A fitted model's guesses for possibly hypothetical materials:

ZrCuGaGe in P4/nmm
functional: ML-DFT-r2SCAN
ρ(300 K): 18.7 uOhm cm

a-Ta-Ga-Al-O (cation ratio Ta:Ga:Al = 85:12:3)
functional: ML-r²SCAN+rVV10
remark: a learned potential made the glass
formation energy per atom: -2.94 eV atom⁻¹

SrTiF6 in R-3m, Ta on Ti's site, in the growth that favours it most
functional: ML-r²SCAN with HSE06 band edges
remark: further charges may be stable
formation energy ΔEf with the Fermi level at the center of the bandgap: -1.81 eV

Sr4Mg4CuHgO13 in P-3m1
functional: ML-DFT-r2SCAN
remark: without LO-TO splitting
maximum zone-center phonon frequency (no LO-TO splitting): 703 cm-1